Machine-learning estimates, not calculations

Q: What does surrogate r²SCAN+rVV10 give for the Bi(01-12)/MgTa2O6(100) interface (remark: this method failed a lab check: work of separation)?
A: The interfacial work of separation is 0.31 J m⁻².

Q: What does surrogate r²SCAN+rVV10 give for Fm-3m Rh(110) on I-42m Cu2CdSiTe4(103) (remark: this method failed a lab check: work of separation)?
A: The interfacial work of separation is 3.04 J m⁻².

Q: What does surrogate r²SCAN+rVV10 give for the YPt3(100)/HfSiO4(110) interface (remark: this method failed a lab check: work of separation)?
A: The interfacial work of separation is 1.11 J m⁻².

Task: estimate the surrogate r²SCAN+rVV10 result for the TiSe2(0001)/K2PtCl6(111) interface (remark: this method failed a lab check: work of separation).
Answer: interfacial work of separation 0.26 J m⁻²